Surrogate-model predictions for materials that may not exist (not first-principles results)

ScSn2 (space group P63/mmc, no. 194) by ML-DFT-r2SCAN -> F_vib(200 K) -9.6 meV atom⁻¹